Surrogate-model predictions

## monoclinic hafnia (P21/c, No. 14), defect pair of a Si-on-O substitution and an In-on-Hf substitution
ML-estimated hybrid DFT (HSE06) results
E_bind for (In_Hf-Si_O) (q = -1) formed from In_Hf (q = -1) + Si_O (q = 0) (> 0 is attractive): 0.64 eV